Estimates, from a fitted model

For each compound: ML-estimated Debye temperature Θ_D [K]; ML-estimated thermal conductivity [W/m·K]; ML-estimated Hill shear modulus [GPa]
calcium barium arsenide Ca0.85Ba0.15As3: 252, 1.06, 26
Hf-Mo compound HfMo (Im-3m): 253, 38.8, 51
tantalum cobalt telluride TaCoTe4: 176, 2.80, 22
Sr2Cd3P2O2: 274, 1.99, 40
Mn3Ge2Se6: 196, 2.73, 19
Fe-Al compound Fe5Al: 446, 31.9, 74
TmSiAu: 301, 4.22, 57
rhodium copper telluride Rh0.54Cu0.68Te2: 184, 7.2, 23
Mn3SiRh: 470, 9.0, 80
LaAl2Si2: 375, 33.4, 41
Cd2CuSb4Cl: 179, 1.13, 16
GaKSi2O6: 533, 3.83, 48
Mg3Cr2Ga7Fe2: 343, 3.47, 50
Pr-Ru-Ga compound PrRu3Ga2 (P6/mmm): 306, 12.9, 66
Pr2FeAsO7: 426, 3.24, 58
Ta0.88Sc0.12Al3: 518, 15.2, 100
Fe-In compound FeIn (Pm-3m): 277, 10.6, 41
Mo4Ga20.3S0.7: 274, 3.86, 50
Rh-Ta compound RhTa2: 269, 14.9, 74
RuLaNO: 364, 6.8, 65
nickel iridium selenide Ni15Ir2Se15: 289, 4.97, 42
lutetium nickel germanide LuNiGe: 300, 15.8, 62
Hf0.96Ta0.04: 225, 20.8, 51
rhodium bismuth arsenide RhBiAs: 289, 5.8, 63
dysprosium copper oxide Dy2CuO4 (I4/mmm): 382, 6.7, 69
ordered Ga0.4In0.6: 156, 56, 11
DyAlGe4: 305, 15.2, 43
Gd-Pt-Bi compound GdPt2Bi2: 156, 10.8, 28
AsSr2: 232, 1.49, 24
Eu0.25Sr0.75Mg2: 255, 13.5, 17
ruthenium silicide RuSi2: 600, 16.8, 110
sodium aluminum gallium silicide Na0.91Al0.98Ga0.014Si1.09: 374, 3.96, 22